Estimates from a network trained on simulations for known or invented materials:

| formula | space group | method | magnetization [T] |
|---|---|---|---|
| Ag3 Ba1 Li1 O12 Os3 | P-4m2 | ML-r2SCAN+U | 0.007 |
| Ba6 Ni1 O16 Sr9 | P3<sub>2</sub>21 | ML-r2SCAN | 0.039 |